Learned estimates of DFT results for real and hypothetical materials (not calculations)

AgYS$_{2}$ [P4$_{3}$2$_{1}$2] / ML-r2SCAN shifted to the HSE06 gap / ideal solar cell efficiency for a 0.5 μm thick absorber with direct absorption only 3.6 %